Machine-learning estimates, not calculations

- diamond cubic Si (Fd-3m), Ge on Si's site next to P on Si's site: surrogate HSE06 energy released by the reaction Ge_Si(0) + P_Si(+1) → Ge_Si–P_Si(+1) -0.01 eV
- cubic BN, Y substituting for B immediately neighbouring substitutional In on the B site: estimated HSE06 binding energy (positive if they attract) (Fermi level at the conduction band's bottom) -0.1 eV
- β-Ga2O3, first-neighbour pair formed by Cd occupying one Ga site and Cu occupying one Ga site: ML-estimated HSE06 E_B (neutral) 0.52 eV
- monoclinic HfO2, Re on Hf's site next to interstitial Li: ML-HSE06 binding energy (positive if they attract) (Re_Hf(+2) + Li_i(+1) → Re_Hf–Li_i(+3)) -0.25 eV
- zinc-blende ZnSe (F-43m), vacancy left by a missing Se atom with substitutional Hf on the Zn site as its nearest neighbour: surrogate HSE06 binding energy with the Fermi level at mid-gap 0.17 eV
- germanium, N replacing a Ge atom beside a Bi atom occupying a Ge site: ML-predicted HSE06 equilibrium binding energy at the conduction band's bottom 1.32 eV
- CuAu-I ordered InGaAs2, Ti in place of one Ga atom next to W on the Ga site, an ordered alloy: ML-predicted HSE06 pair binding energy (Ti_Ga(+1) + W_Ga(+1) → Ti_Ga–W_Ga(+2)) -0.21 eV
- wurtzite GaN, complex of Mn substituting for Ga and P at a N site: estimated HSE06 binding energy (positive if they attract) (Mn_Ga(0) + P_N(0) → Mn_Ga–P_N(0)) 0.64 eV
- β-Si3N4, nearest-neighbour configuration of the Cd-on-Si substitution and a vacancy on the Si sublattice: surrogate HSE06 energy gain upon Cd_Si(-2) + v_Si(-2) → Cd_Si–v_Si(-4) -0.98 eV
- monoclinic ZrO2, nearest-neighbor pair of interstitial nickel and potassium replacing a zirconium atom: estimated HSE06 fixed-charge binding energy for K_Zr(-3) + Ni_i(0) → K_Zr–Ni_i(-3) 0.58 eV
- cuprite Cu2O, nearest-neighbor pair of substitutional Ta on the Cu sublattice and Na on the Cu site: ML-estimated HSE06 E_B (neutral) 0.17 eV
- wurtzite AlN (P63mc), As on N's site next to Sc on Al's site: surrogate HSE06 neutral complex dissociation energy -0.05 eV
- zinc-blende ZnTe, gallium atom occupying a zinc site paired with the tellurium vacancy: estimated HSE06 binding energy (Fermi level at the conduction band's bottom) 0.68 eV
- zinc-blende InP, Nb on In's site next to Re on In's site: ML-estimated HSE06 stabilization energy of the pair in Nb_In(0) + Re_In(+1) → Nb_In–Re_In(+1) 0.3 eV
- 4H-SiC, nearest-neighbor pair of an extra, interstitial N atom and Cl replacing a C atom: estimated HSE06 stabilization energy of the pair in Cl_C(+2) + N_i(0) → Cl_C–N_i(+2) 2 eV
- InGaZnO4 (P2/m), Be_Zn-Fe_In pair, an ordered alloy: ML-predicted HSE06 binding energy (positive if they attract) (Fermi level at the conduction band's bottom) 0 eV
- fluorite CeO2, first-neighbour pair formed by the Ga-on-Ce substitution and a single Sn atom replacing Ce: surrogate HSE06 binding energy (positive if they attract) (between neutral defects) 0.41 eV
- rutile TiO2, complex of substitutional Al on the Ti sublattice and Y at a Ti site: surrogate HSE06 binding energy (positive if they attract) (Al_Ti(-1) + Y_Ti(-1) → Al_Ti–Y_Ti(-2)) 0.02 eV
- alpha-Al2O3, C occupying one Al site paired with one Ta atom in place of a host Al atom at nearest-neighbour distance: ML-estimated HSE06 pair binding energy (C_Al(+1) + Ta_Al(+2) → C_Al–Ta_Al(+3)) 0.56 eV
- HfSiO4 (I41/amd), Fe replacing a Hf atom next to In replacing a Hf atom: surrogate HSE06 energy lowering upon pairing, Fe_Hf(0) + In_Hf(-1) → Fe_Hf–In_Hf(-1) 0.07 eV
- α-quartz GeO2, C on Ge's site next to Cl on O's site: surrogate HSE06 binding energy of the 0 complex 1.35 eV
- hexagonal La2O3 (P-3m1), Sn atom occupying a La site beside substitutional N on the O sublattice: ML-estimated HSE06 binding energy of the 0 complex 0.85 eV
- rock-salt MgO, interstitial Cl next to interstitial H: ML-HSE06 binding energy (attraction positive) for Cl_i(-1) + H_i(+1) → Cl_i–H_i(0) 1.51 eV
- HfZrO4 (Pc), Ta_Hf-W_Hf pair, an ordered alloy: ML-predicted HSE06 binding energy (positive if they attract) (Ta_Hf(+1) + W_Hf(0) → Ta_Hf–W_Hf(+1)) 0.14 eV